Estimates for ideal, clean interfaces

P63/mmc Pt2B (0001)/Pbcn V2C (010) / ML-estimated r²SCAN+rVV10 / work of separation: 4.25 J/m²
Pm-3n Mo3Ge (100)/Pm-3n W (100) / ML-estimated r²SCAN+rVV10 / work of separation: 6.44 J/m²
Pnma CoB (001)/Fm-3m Au (110) / ML-estimated r²SCAN+rVV10 / work of separation: 2.87 J/m²
Cmc21 Ag5SbS4 (010)/P21/c LaTaO4 (100) / ML-estimated r²SCAN+rVV10 / work of separation: 0.49 J/m²
P6/mmm NdGa2 (0001)/P63/mmc Ru (10-11) / ML-estimated r²SCAN+rVV10 / work of separation: 4.16 J/m²
Cmcm BaPd (010)/P63/mmc Ti (10-10) / ML-estimated r²SCAN+rVV10 / work of separation: 1.95 J/m²
R-3c LaCuO3(11-20) on P63/mmc Ti2GaN(0001) / ML-estimated r²SCAN+rVV10 / work of separation: 7.46 J/m²
Cmcm Fe3Al2Si4 (010)/P4/mbm Hf3Si2 (110) / ML-estimated r²SCAN+rVV10 / work of separation: 4.65 J/m²
P4/mbm Ta3B2(100) on Cmcm YGe(010) / ML-estimated r²SCAN+rVV10 / work of separation: 3.16 J/m²
F-43m ZnTe (110)/Fm-3m Cs2ZrCl6 (100) / ML-estimated r²SCAN+rVV10 / work of separation: 0.14 J/m²
Pm-3n Nb3Ge (100)/Im-3m K (100) / ML-estimated r²SCAN+rVV10 / work of separation: 1.1 J/m²
Cd(0001) on ScPO4(100) (zircon structure) / ML-estimated r²SCAN+rVV10 (remark: this method failed a lab check: a work of adhesion's change between two substrates) / work of separation: 0.42 J/m²